Task: estimate the ML-DFT (r2SCAN) result for SnTiO4 (space group #13).
Answer: ν of the strongest IR band 451 cm-1

Task: estimate the ML-DFT (r2SCAN) result for SrYAu2Zn4 (space group #38).
Answer: resistivity–mean free path product (ρλ) 16.0 ×10⁻¹⁶ Ω m²